Surrogate-model predictions

Calculations on Mo(110) deposited on LiTaO₃(101̄0) with ML-estimated r2SCAN+rVV10 (remark: this method failed a lab check: a work of adhesion's change between two substrates) yield an interfacial work of separation of 1.74 J m⁻².
Calculations on a TaN(101̄0) (P6̄2m)/TbHg(111) stack with ML-estimated r2SCAN+rVV10 yield an interfacial work of separation of 3.66 J m⁻².
Calculations on a LaRh₂(111)/Cd(0001) stack with ML-estimated r2SCAN+rVV10 yield an interfacial work of separation of 2.25 J m⁻².
With ML-estimated r2SCAN+rVV10, we obtain for R-3m Pt2Te3(0001) on Pnnm Bi2O2S(021) (remark: this method failed a lab check: work of separation) an interfacial work of separation of 0.32 J m⁻².
Calculations on a KHgF₃(110)/SiC₂N₄(110) stack with ML-estimated r2SCAN+rVV10 yield an interfacial work of separation of 0.46 J m⁻².
With ML-estimated r2SCAN+rVV10, we obtain for a CoSi(100)/Cu₃Ge(001) stack an interfacial work of separation of 2.59 J m⁻².
With ML-estimated r2SCAN+rVV10, we obtain for P6/mmm MgB2(10-11) on P63/mmc MoTe2(0001) (remark: this method failed a lab check: work of separation) an interfacial work of separation of 0.51 J m⁻².
Calculations on R-3m NiBr2(0001) on R-3 BaSnF6(11-20) with ML-estimated r2SCAN+rVV10 yield an interfacial work of separation of 0.19 J m⁻².